Estimated by a model fitted to DFT

Calculations on I_i^+1 in YOF (R-3m) (rhombohedral) with ML-estimated r2SCAN yield a rate-limiting migration barrier of 1.29 eV.
With estimated HSE06, we obtain for diffusing Br interstitials carrying total charge -1 in bulk 2H-WSe2 a long-range migration barrier of 1.24 eV.
With ML-r2SCAN, we obtain for Ga-site La with an adjacent Ga vacancy in the -3 charge state in Ga2O3 (C2/m) (β-phase) a hopping barrier for long-range diffusion of 2.31 eV.
With ML-r2SCAN, we obtain for Mo_Si–V_Si pair in CoSi2 (Fm-3m) (fluorite-type) a rate-limiting migration barrier of 2.07 eV.
With surrogate r2SCAN, we obtain for mobile interstitial Mo in the 0 charge state in ZnSe (F-43m) (zinc-blende) a migration barrier of 1.02 eV.
Calculations on vacancy-mediated Li_Si (V_Si partner), q = -2 in SiC (4H) with estimated r2SCAN yield a migration barrier of 3.56 eV.
Calculations on diffusing Cl interstitials in the +3 charge state in ZnS (F-43m) (zinc-blende) with ML-estimated r2SCAN yield an activation energy for migration of 1.25 eV.
With estimated HSE06, we obtain for the +1 state of Co atom at an interstitial site in TiO2 (rutile) a migration barrier of 0.89 eV.
Calculations on Sb migration by the interstitial mechanism in C (Fd-3m) (diamond-cubic, charge -1) with ML-r2SCAN yield a kinetic barrier to long-range diffusion of 5.82 eV.
Calculations on the S_Ti–V_Ti complex in Ti (hcp) with ML-estimated r2SCAN yield a migration barrier of 1.16 eV.
With surrogate r2SCAN, we obtain for As_int(+1) in Cu2O (cuprite) a long-range migration barrier of 0.67 eV.
Calculations on Y_int in charge state +1 in orthorhombic Si2N2O with ML-r2SCAN yield a kinetic barrier to long-range diffusion of 0.98 eV.